Estimated by a model fitted to DFT

[ML-estimated r2SCAN+rVV10] YGe3(021) [Cmcm]/CrSb(0001) [P6_3/mmc] interface: separation work = 1.9 J m⁻²
[ML-estimated r2SCAN+rVV10] SnO(001) [P4/nmm]/FeSe2(101) [Pnnm] interface: separation work = 0.33 J m⁻²
[ML-estimated r2SCAN+rVV10] LiTl(110) [Pm-3m]/NbIr3(110) [Pm-3m] interface: separation work = 3.26 J m⁻²
[ML-estimated r2SCAN+rVV10] IrO2(100) [P4_2/mnm]/TiC(100) [Fm-3m] interface: separation work = 3.04 J m⁻²
[ML-estimated r2SCAN+rVV10] YbIn(110) [Pm-3m]/RbDyO2(10-14) [R-3m] interface (remark: this method failed a lab check: work of separation): separation work = 1.01 J m⁻²
[ML-estimated r2SCAN+rVV10] I-42d AgInSe2(103) on C2/m AlNbO4(001): separation work = 0.26 J m⁻²
[ML-estimated r2SCAN+rVV10] Cmcm ScSi(001) on P63mc AlN(10-10) (remark: this method failed a lab check: work of separation): separation work = 2.63 J m⁻²
[ML-estimated r2SCAN+rVV10] ZrIr3(100) [Pm-3m]/RuSe2(100) [Pa-3] interface (remark: this method failed a lab check: work of separation): separation work = 2.7 J m⁻²
[ML-estimated r2SCAN+rVV10] TaP(001) [I4_1md]/LiPb(10-11) [R-3m] interface: separation work = 2.62 J m⁻²
[ML-estimated r2SCAN+rVV10] MgO(100) [Fm-3m]/CdSiAs2(101) [I-42d] interface: separation work = 0.26 J m⁻²
[ML-estimated r2SCAN+rVV10] TaP(001) [I4_1md]/AgAlS2(101) [I-42d] interface (remark: this method failed a lab check: work of separation): separation work = 2.64 J m⁻²
[ML-estimated r2SCAN+rVV10] MnO(100) [Fm-3m]/PtGeSe(010) [Pca2_1] interface: separation work = 0.76 J m⁻²